Estimates from a network trained on simulations for known or invented materials:

ML-HSE06 + SOC predicts that the In0.375Ga0.625As0.4375P0.5625/GaP0.375As0.625 heterojunction, pseudomorphic on GaAs(001) (remark: this method failed a lab check) has a hole barrier from the first layer into the second of -0.08 eV.
ML-r2SCAN+rVV10 with HSE06 band edges gives 1L WS2/PtTe2 (remark: this method failed a lab check) an electron barrier of 0.61 eV.
ML-DFT (r2SCAN) gives Si (110) contacted by Ni2Ga3, with Cl segregation an interface energy of 0.73 J/m².
ML-r2SCAN+rVV10 predicts that Ti0.41Al0.34Ge0.22Si0.03O1.83 glass (remark: a learned potential made the glass) has a density of 3.71 g/cm³.
ML-r2SCAN with HSE06's shift gives non-crystalline (Al2O3)0.297(Sc2O3)0.266(HfO2)0.438 (remark: a learned potential made the glass; this method failed a lab check) a predicted Tauc gap of 5.66 eV.
ML-DFT (r2SCAN) gives amorphous Zr32Nb32Ti36 (remark: a learned potential made the glass) a formation energy of 0.17 eV/atom.
ML-r2SCAN+rVV10 gives the WC-type MoP (10-11)/fcc Pt (111) interface (remark: this method failed a lab check) a work of separation of 4.29 J/m².
ML-DFT (r2SCAN) predicts that the scandium gallium silicide ScGaSi (space group #186) (remark: without LO-TO splitting) has a highest zone-center phonon of 372 cm-1.
ML-r2SCAN+D3 gives non-crystalline Ga18As11Se26S45 (at.%) (remark: a learned potential made the glass) a predicted gap without tail states of 1.55 eV.
ML-r2SCAN+rVV10 gives the cubic RbAu (110)/bcc V (110) interface (remark: this method failed a lab check) a work of separation of 1.91 J/m².
ML-r2SCAN+rVV10 gives CuSiTe2 (space group I-42d) (temperature: 300) a mean lattice thermal conductivity with one isotope of each element at 300 K by the Boltzmann equation in r2SCAN of 7.4 W/(m K).
ML-DFT (r2SCAN) gives a dilute Cu impurity in Rh (elemental rhodium) (space group #213) a heat of solution from its element of 0.25 eV.
ML-r2SCAN+rVV10 predicts that the calcium yttrium selenide CaY2Se4 (space group #12) has a predicted band gap of 1.84 eV.
ML-DFT (r2SCAN) predicts that Fe8Pd (space group I4/mmm) (remark: without LO-TO splitting) has a highest zone-center phonon of 297 cm-1.
ML-DFT (r2SCAN) predicts that GaSb (001) contacted by NbNi3 has an interface energy of 0.79 J/m².
ML-hybrid DFT (HSE06) predicts that ordered In0.875Al0.125Zn (space group #216) has a predicted band gap of 0.00 eV.
ML-DFT (r2SCAN) gives the bismuth indium ruthenium oxide BiIn2RuO8 (space group #65) a static dielectric constant of 24.8.
ML-r2SCAN+rVV10 with HSE06 band edges predicts that As_Se in lanthanum selenide LaSe3 (space group #87) (remark: further charges may be stable) has a transition level above valence band (0/-1) of 0.75 eV.
ML-DFT (r2SCAN) gives Ba18Sr22Y11Er9Pd12(110) surface (space group #81) a surface energy of 0.48 J/m2.
ML-DFT (r2SCAN) predicts that non-crystalline (SiO2)0.874(Ta2O5)0.093(TiO2)0.033 (remark: a learned potential made the glass) has a formation energy of -2.93 eV/atom.
ML-r2SCAN+U gives Ra2GdUS2O4 (space group #225) a predicted band gap of 1.99 eV.
ML-DFT (r2SCAN) predicts that non-crystalline (Ta2O5)0.961(MgO)0.039 (remark: a learned potential made the glass) has a static dielectric constant of 19.3.
ML-r2SCAN+rVV10 with HSE06 band edges predicts that Cu vacancy in Cu2CdGeOSe3 (space group Cm) (remark: further charges may be stable) has a transition level above valence band (0/-1) of 0.06 eV.
ML-r2SCAN+rVV10 with HSE06 band edges predicts that monolayer WS2 on PdBi2 (remark: this method failed a lab check) has an electron barrier of 0.34 eV.